Learned estimates of DFT results (not calculations)

Formula; Space group; Case; Functional; Frequency below which heat is carried (50%) [cm-1]
NaCaGeO3(OH); P21; at 300 K; ML-r2SCAN; 64
BeTl3CuP12 (beryllium thallium copper phosphide); P31m, #157; absolute temperature 300 K; ML-r2SCAN; 66